Estimates for ideal, clean interfaces

- Pm-3m YbIn(100) on R-3m RbHoSe2(10-14): surrogate r2SCAN+rVV10 (remark: this method failed a lab check: work of separation) work per unit area to separate the interface into two free surfaces 1.03 J/m2
- Ni (110) on a ZnTe (110) substrate: surrogate r2SCAN+rVV10 (remark: this method failed a lab check: work of separation) work per unit area to separate the interface into two free surfaces 2.23 J/m2
- Ce(001) on Ni2B(112) (CuAl2 structure): surrogate r2SCAN+rVV10 (remark: this method has passed no lab check, and failed one on pairs that react) reversible work per unit area to separate the interface into two free surfaces 3.91 J/m2
- Co2FeAl (111) on a BaNb4O6 (001) substrate: surrogate r2SCAN+rVV10 work per unit area to separate the interface into two free surfaces 2.18 J/m2
- interface between Mo (110) and Mo-terminated Mo3Si (001) (A15 type): surrogate r2SCAN+rVV10 (remark: this method has passed no lab check, and failed one on pairs that react) reversible work per unit area to separate the interface into two free surfaces 4.53 J/m2
- Zr5Al3C (10-11) on a RbTbSe2 (10-14) substrate: surrogate r2SCAN+rVV10 (remark: this method failed a lab check: work of separation) work per unit area to separate the interface into two free surfaces 1.32 J/m2
- TaN (10-10) [P-62m] on a LaZn5 (10-10) substrate: surrogate r2SCAN+rVV10 work per unit area to separate the interface into two free surfaces 3.71 J/m2
- NdHg (110) on a MnIr (110) substrate: surrogate r2SCAN+rVV10 work per unit area to separate the interface into two free surfaces 2.93 J/m2
- TiSe2 (0001) on a TiSi2 (001) [Fddd] substrate: surrogate r2SCAN+rVV10 work per unit area to separate the interface into two free surfaces 1 J/m2
- P63/mmc MnAs(10-10) on Pm-3m Rb3AuO(110): surrogate r2SCAN+rVV10 (remark: this method failed a lab check: work of separation) work per unit area to separate the interface into two free surfaces 0.51 J/m2
- Al (100) on a RbSmSe2 (10-14) substrate: surrogate r2SCAN+rVV10 (remark: this method failed a lab check: work of separation) work per unit area to separate the interface into two free surfaces 0.58 J/m2
- Fm-3m K2SnCl6(110) on F-43m TiCoSb(110): surrogate r2SCAN+rVV10 work per unit area to separate the interface into two free surfaces 1.5 J/m2
- Imma BaAg2(121) on P6/mmm HfB2(10-11): surrogate r2SCAN+rVV10 work per unit area to separate the interface into two free surfaces 2 J/m2
- NiSb2 (101) on a Cr (110) substrate: surrogate r2SCAN+rVV10 work per unit area to separate the interface into two free surfaces 2.57 J/m2
- Imm2 Cu2SnTe3(101) on Pm-3m YbIn(100): surrogate r2SCAN+rVV10 work per unit area to separate the interface into two free surfaces 1.53 J/m2
- Fm-3m Co(110) on P4/mbm V3B2(110): surrogate r2SCAN+rVV10 work per unit area to separate the interface into two free surfaces 4.93 J/m2
- R-3m Sb2Te3(0001) on P63/mmc WS2(0001): surrogate r2SCAN+rVV10 work per unit area to separate the interface into two free surfaces 0.27 J/m2
- interface between CuZn (110) and LaAlO3 (11−20) (rhombohedral perovskite type): surrogate r2SCAN+rVV10 (remark: this method failed a lab check: a work of adhesion's change between two substrates) reversible work per unit area to separate the interface into two free surfaces 1.1 J/m2
- CuAlTe2 (103) on a BaMg2Sb2 (10-11) substrate: surrogate r2SCAN+rVV10 work per unit area to separate the interface into two free surfaces 0.49 J/m2
- Fm-3m NdTe(100) on I4/mmm MoSi2(001): surrogate r2SCAN+rVV10 work per unit area to separate the interface into two free surfaces 1.87 J/m2
- interface between Ir (111) and LaInO3 (100) (orthorhombic perovskite type): surrogate r2SCAN+rVV10 (remark: this method failed a lab check: a work of adhesion's change between two substrates) reversible work per unit area to separate the interface into two free surfaces 1.77 J/m2
- TaB2 (10-11) on a GaSb (110) substrate: surrogate r2SCAN+rVV10 (remark: this method failed a lab check: work of separation) work per unit area to separate the interface into two free surfaces 1.22 J/m2
- PtTe (0001) on a Bi2O2S (021) substrate: surrogate r2SCAN+rVV10 (remark: this method failed a lab check: work of separation) work per unit area to separate the interface into two free surfaces 0.39 J/m2
- LuPd (111) on a Pt2Ge (10-10) substrate: surrogate r2SCAN+rVV10 work per unit area to separate the interface into two free surfaces 3.95 J/m2